Surrogate-model predictions

At the surrogate HSE06 level, Lu_Hf–O_Hf in HfO2 (Pca21) (remark: shallow levels aren't counted) shows a (-4/-5) transition level above the valence band of 4.47 eV.